Throughout this document, values are a machine-learned model's estimates of what the named functional would produce, not calculations or measurements. Some random noise has been added.

We consider Mg on a host lattice site at the Er (hcp)/Si(110) interface (remark: an idealized interface), for which the ML-r2SCAN bulk-to-interface segregation energy is about -4.6 eV.
The interface segregation energy (referenced to the dopant inside the semiconductor, negative if the best interface site attracts it) obtained with ML-r2SCAN for a single S atom replacing Si at the interface of PdAs2 on Si(001) (remark: an idealized interface) is -2.6 eV.
Next is a single Se atom replacing Si at the boundary between Si(001) and a film of VH2 (remark: an idealized interface), where ML-r2SCAN puts the dopant segregation energy at about -2.1 eV.
ML-r2SCAN puts the segregation energy per dopant atom for the Al_i defect at an interface site in the Mo (bcc)/Si(001) stack (remark: an idealized interface) at -1.69 eV.
In ML-r2SCAN, the dopant segregation energy (best interface site relative to the semiconductor interior, negative if the interface is preferred) associated with the Ta_i defect at the interface between AuCu3 and Si(001) (remark: an idealized interface) is -1.8 eV.
Using ML-r2SCAN, we find that the interfacial dopant segregation energy for the GdSi2/Si(001) heterointerface hosting the S interstitial (remark: an idealized interface) is -4.3 eV.
